Estimates, from a fitted model

# ML-estimated fundamental band gap [electron volts]; ML-estimated static dielectric constant; ML-estimated volume per atom [Å³]; ML-estimated volume modulus [GPa]
Li$_{16}$Ta$_{1.2}$Nb$_{0.8}$N$_{8}$O: 3.39 12.2 9.84 76
CoCa$_{3}$N$_{3}$ (P6$_{3}$/m): 0.83 15.0 16.31 84
Ga$_{5}$Zn$_{4}$CsTe$_{12}$: 1.72 10.9 31.1 27.7
SnTe$_{1.5}$Se$_{0.5}$: 0.49 28.1 30.3 31.6
BaMnLu2O6: 2.01 19.6 12.81 145
B0.55In0.45P: 1.74 12.8 16.98 108
Rh$_{2}$Cr$_{3}$O$_{12}$: 1.25 8.5 13.22 53
Mn2VBiO6: 1.96 14.6 13.53 72
CaV2Ag2O7 (P21/c): 2.30 10.8 13.50 74
Dy$_{1.7}$Yb$_{0.3}$O$_{3}$: 4.55 14.1 14.70 151
Cu6Ge6O24H11.92Na0.08: 3.66 7.0 10.04 62
SnMnSeO$_{6}$: 2.46 11.3 12.36 84
Gd$_{2}$Ca$_{3}$Li$_{5}$As$_{3}$O$_{16}$: 5.45 11.6 12.03 92
Fe1.992O3P0.0034Ta0.0011: 2.18 22.7 10.10 216
Ca0.9Cd0.1I2 (P-3m1): 5.27 7.3 39.8 15.1
La$_{2}$NaSbO$_{6}$: 4.16 18.0 13.82 101